# Surrogate-model predictions for real and hypothetical materials (not first-principles results)

NdCrO3 (space group Pnma), at 300 K by ML-r²SCAN+U => median MFP of heat-carrying phonons 96 nm
Rb₂La₂In₂Si₂S₁₃ (space group #160), at 300 K by ML-r²SCAN+rVV10 => median MFP of heat-carrying phonons 16.2 nm
Sr3InFeO6 (space group R-3c), at 300 K by ML-r2SCAN meta-GGA => median MFP of heat-carrying phonons 26.6 nm
Rb₂Mg₂Ge₃Au₂S₉ (space group #160), at 300 K by ML-r²SCAN+rVV10 => median MFP of heat-carrying phonons 7.7 nm
Li₆Te₂S (space group #139), at 300 K by ML-r2SCAN meta-GGA => median MFP of heat-carrying phonons 25.2 nm
Ba₃(AsO₄)₂ (tribarium diarsenate) (space group #14), at 300 K by ML-r²SCAN+U => median MFP of heat-carrying phonons 7.2 nm
YIn(BO₃)₂ (space group #148), at 300 K by ML-r2SCAN meta-GGA => median MFP of heat-carrying phonons 47 nm
Cs₃Y₃PuSe₈ (space group #166), at 300 K by ML-r²SCAN+rVV10 => median MFP of heat-carrying phonons 20.7 nm
C₁₂H₉BrCl₂N₂O₄ (space group #2), at 300 K by ML-r2SCAN meta-GGA => median MFP of heat-carrying phonons 10.4 nm
Zr2Cu2Ni3Sn3S9O6 (space group R3), at 300 K by ML-r²SCAN+rVV10 => median MFP of heat-carrying phonons 30.6 nm
BaYAuSe₂S (space group #63), at 300 K by ML-r2SCAN meta-GGA => median MFP of heat-carrying phonons 20.7 nm
Ba2Bi2O2Se3 (space group C2/m), at 300 K by ML-r2SCAN meta-GGA => median MFP of heat-carrying phonons 10.8 nm
C₁₃H₁₁FeNO (space group #204), at 300 K by ML-r2SCAN meta-GGA => median MFP of heat-carrying phonons 16.7 nm
BaCaBeSbAs (space group #36), at 300 K by ML-r²SCAN+rVV10 => median MFP of heat-carrying phonons 24.8 nm
Ho₃AlS₆ (space group #36), at 300 K by ML-r²SCAN+rVV10 => median MFP of heat-carrying phonons 71 nm
InCuSn₂Se₄S (space group #1), at 300 K by ML-r²SCAN+rVV10 => median MFP of heat-carrying phonons 56 nm
NaSmS₂ (space group #166), at 300 K by ML-r²SCAN+rVV10 => median MFP of heat-carrying phonons 19.7 nm
Y₂CoTiO₆ (space group #14), at 300 K by ML-r²SCAN+U => median MFP of heat-carrying phonons 41 nm
ZrCu₂B₂Se₂S₄ (space group #5), at 300 K by ML-r²SCAN+rVV10 => median MFP of heat-carrying phonons 45 nm
Ba₄Ru₄O₁₁ (space group #1), at 300 K by ML-r2SCAN meta-GGA => median MFP of heat-carrying phonons 10.4 nm
LaSeF (space group P63/mmc), at 300 K by ML-r2SCAN meta-GGA => median MFP of heat-carrying phonons 16.4 nm
HfSn₃O₈ (space group #71), at 300 K by ML-r2SCAN meta-GGA => median MFP of heat-carrying phonons 80 nm
Sc₂YIrO₈ (space group #65), at 300 K by ML-r2SCAN meta-GGA => median MFP of heat-carrying phonons 33.6 nm
Mg₂FeB₄Te₁₀ (space group #14), at 300 K by ML-r²SCAN+rVV10 => median MFP of heat-carrying phonons 43 nm
Hg₃S₂F₂ (space group #14), at 300 K by ML-r2SCAN meta-GGA => median MFP of heat-carrying phonons 7.7 nm
RbDySe₂ (space group #88), at 300 K by ML-r²SCAN+rVV10 => median MFP of heat-carrying phonons 20.6 nm
Be₂Sn₂Sb₃P (space group #5), at 300 K by ML-r2SCAN meta-GGA => median MFP of heat-carrying phonons 283 nm
Ti₂Fe₂GaSb (space group #122), at 300 K by ML-r2SCAN meta-GGA => median MFP of heat-carrying phonons 68 nm
Al3Gd5O12 (space group I212121), at 300 K by ML-r2SCAN meta-GGA => median MFP of heat-carrying phonons 102 nm
Rb₃Ti₃Co₂F₂₁ (space group #1), at 300 K by ML-r²SCAN+U => median MFP of heat-carrying phonons 2.17 nm
Li3Ca3CdTeF15 (space group Pnma), at 300 K by ML-r2SCAN meta-GGA => median MFP of heat-carrying phonons 10.4 nm
Ag2HfS3 (space group C2/m), at 300 K by ML-r²SCAN+rVV10 => median MFP of heat-carrying phonons 5.5 nm